A fitted model's guesses for possibly hypothetical materials.

[ML-r2SCAN+rVV10] HfN (100) (Fm3̄m) on top of ZnS (100) (F4̄3m), lattice match 2: interface dipole potential = -1.85 eV